Rough figures, taken from calculations and perturbed at random

approximate HSE06 gives a complex of a Sn atom occupying a Hf site and Ta at a Hf site in monoclinic HfO2 an association energy for Sn_Hf(0) + Ta_Hf(+1) → Sn_Hf–Ta_Hf(+1) of 0.24 eV.
approximate HSE06 gives Bi at a Si site beside Bi substituting for Si in silicon a binding energy in the neutral charge state of 0.37 eV.
approximate HSE06 gives C on O's site next to Zr on Ga's site in monoclinic Ga2O3 (remark: C_O–Zr_Ga(+5) has rearranged away from the named sites; C_O–Zr_Ga(+5) may not be converged; C_O–Zr_Ga(+4) has rearranged away from the named sites; C_O–Zr_Ga(+4) may not be converged) a +5/+4 level relative to the VBM of 1.51 eV.
approximate HSE06 gives substitutional F on the O sublattice next to N on the O site in bixbyite In2O3 a binding energy (positive if they attract) (between neutral defects) of 1.11 eV.